Surrogate-model predictions for possibly hypothetical materials (not first-principles results):

- molybdenum(VI) tetrachloride oxide (I4, no. 79): ML-r2SCAN+rVV10 and r2SCAN highest polar longitudinal frequency 994 cm-1
- TaCoRh (R3m): ML-DFT-r2SCAN highest polar longitudinal frequency 292 cm-1
- SmYBi2Cl2O4F2 (P4mm): ML-r2SCAN+U and HSE06 highest polar longitudinal frequency 587 cm-1
- AsFeO3 (Pnma, no. 62): ML-r2SCAN+U and HSE06 highest polar longitudinal frequency 750 cm-1
- sulfuric anhydride (Imm2, no. 44): ML-r2SCAN and r2SCAN+rVV10 highest polar longitudinal frequency 1464 cm-1
- Ti2WO6 (C2/m): ML-r2SCAN+U and HSE06 highest polar longitudinal frequency 775 cm-1
- Ba2Zn2O5 (Pmna, no. 53): ML-DFT-r2SCAN highest polar longitudinal frequency 665 cm-1
- barium bromochloride (P4/nmm, no. 129): ML-r2SCAN and r2SCAN+rVV10 highest polar longitudinal frequency 213 cm-1
- Rb2Zr3UN6O25 (P-4, no. 81): ML-DFT-r2SCAN highest polar longitudinal frequency 1513 cm-1
- C18H28N4O8 (P-1): ML-DFT-r2SCAN highest polar longitudinal frequency 3435 cm-1
- InSiTe3 (R-3): ML-r2SCAN+rVV10 and r2SCAN highest polar longitudinal frequency 394 cm-1
- SnMnZrO5 (C2/c): ML-DFT-r2SCAN highest polar longitudinal frequency 757 cm-1
- CsC2SbH6Se2 (C2/c): ML-DFT-r2SCAN highest polar longitudinal frequency 3076 cm-1
- MgSb2S4 (R-3m, no. 166): ML-r2SCAN+rVV10 and r2SCAN highest polar longitudinal frequency 338 cm-1
- Mg2NbN3 (I4/m, no. 87): ML-DFT-r2SCAN highest polar longitudinal frequency 870 cm-1
- BaCa3PuBi3O16 (C2/m, no. 12): ML-r2SCAN and HSE06 highest polar longitudinal frequency 765 cm-1
- C6H12MgO14P2 (P-1, no. 2): ML-r2SCAN and r2SCAN+rVV10 highest polar longitudinal frequency 3561 cm-1
- BaMg2Hg3Te6 (P1, no. 1): ML-r2SCAN+rVV10 and r2SCAN highest polar longitudinal frequency 289 cm-1
- BaAg2MnV2O8 (C2/c, no. 15): ML-r2SCAN+U and HSE06 highest polar longitudinal frequency 909 cm-1
- K7Cu4Si8P11 (Pccn, no. 56): ML-DFT-r2SCAN highest polar longitudinal frequency 514 cm-1
- Tl2Se5 (I4mm): ML-DFT-r2SCAN highest polar longitudinal frequency 250 cm-1
- Ho7RhS4O8 (P2/c, no. 13): ML-DFT-r2SCAN highest polar longitudinal frequency 638 cm-1
- Mg2As3Br (C2/c, no. 15): ML-r2SCAN+rVV10 and r2SCAN highest polar longitudinal frequency 336 cm-1
- Lu(TeO3)Br (Pnma, no. 62): ML-DFT-r2SCAN highest polar longitudinal frequency 834 cm-1